Machine-learning estimates, not calculations

According to ML-r2SCAN+rVV10, P-6m2 MoP(0001) on C2/m TaSb2(10-1) has a work of separation per unit area of 2.74 J/m².
According to ML-r2SCAN+rVV10, P42/mnm TiO2(100) on F-43m InAs(110) has a work of separation per unit area of 0.3 J/m².
At the ML-r2SCAN+rVV10 level, a TbMg(110)/SrMg₂Bi₂(0001) stack (remark: this method failed a lab check: work of separation) shows a work of separation per unit area of 1.14 J/m².
According to ML-r2SCAN+rVV10, a Ni₃Sn₄(100)/Ti(0001) stack has a work of separation per unit area of 4.02 J/m².
According to ML-r2SCAN+rVV10, a Pb(111)/W₂C(111) stack has a work of separation per unit area of 2.57 J/m².
At the ML-r2SCAN+rVV10 level, a LiPd(101̄0)/CuS₂(100) stack shows a work of separation per unit area of 1.91 J/m².
At the ML-r2SCAN+rVV10 level, a Bi₂Te₃(0001)/ZnGeO₃(0001) stack shows a work of separation per unit area of 0.39 J/m².
At the ML-r2SCAN+rVV10 level, a TaB₂(101̄1)/BaSnO₃(100) stack (remark: this method failed a lab check: work of separation) shows a work of separation per unit area of 1.99 J/m².
At the ML-r2SCAN+rVV10 level, a Ni₃B(010)/Ta₂Te₃(201̄) stack shows a work of separation per unit area of 1.89 J/m².
According to ML-r2SCAN+rVV10, a hexagonal CdS(101̄0)/ZnAl₂S₄(111) stack has a work of separation per unit area of 1 J/m².
At the ML-r2SCAN+rVV10 level, an In(101)/InVO₄(011) stack (remark: this method failed a lab check: work of separation) shows a work of separation per unit area of 0.85 J/m².
According to ML-r2SCAN+rVV10, a Ti₅Te₄(110)/TiSi₂(010) (Cmcm) stack has a work of separation per unit area of 1.98 J/m².
According to ML-r2SCAN+rVV10, Fm-3m ScS(100) on Pm-3m K3AuO(100) (remark: this method failed a lab check: work of separation) has a work of separation per unit area of 0.39 J/m².
At the ML-r2SCAN+rVV10 level, P-4m2 HgCdTe2(001) [zincblende (100)] on Imm2 SrSi6N8(100) shows a work of separation per unit area of 0.71 J/m².
At the ML-r2SCAN+rVV10 level, a NdB₆(111)/Li₂PdO₂(011) stack (remark: this method failed a lab check: work of separation) shows a work of separation per unit area of 1.08 J/m².
At the ML-r2SCAN+rVV10 level, an YPt₂(110)/Pd₄S(100) stack shows a work of separation per unit area of 3.18 J/m².
At the ML-r2SCAN+rVV10 level, P-6m2 MoP(0001) on P63/mmc CuS(0001) shows a work of separation per unit area of 4.31 J/m².
According to ML-r2SCAN+rVV10, a PdGe(111)/Pt₂Si₃(0001) stack has a work of separation per unit area of 2.43 J/m².
According to ML-r2SCAN+rVV10, Al(111) on W2C(101) (ζ-Fe2N structure) (remark: this method has passed no lab check, and failed one on pairs that react) has an interface separation energy of 3.4 J/m².
At the ML-r2SCAN+rVV10 level, Im-3m Li(100) on Fm-3m Co2MnAl(100) shows a work of separation per unit area of 2.36 J/m².
According to ML-r2SCAN+rVV10, a Cr₃C₂(001)/ScPt₃(100) stack has a work of separation per unit area of 4.83 J/m².
According to ML-r2SCAN+rVV10, a Tc(101̄0)/LaTe(100) stack has a work of separation per unit area of 2.49 J/m².
According to ML-r2SCAN+rVV10, an IrO₂(101)/Ti₃AlN(100) stack has a work of separation per unit area of 4.83 J/m².
At the ML-r2SCAN+rVV10 level, a Nb₃B₄(001)/monoclinic HfO₂(111̄) stack (remark: this method failed a lab check: work of separation) shows a work of separation per unit area of 2.26 J/m².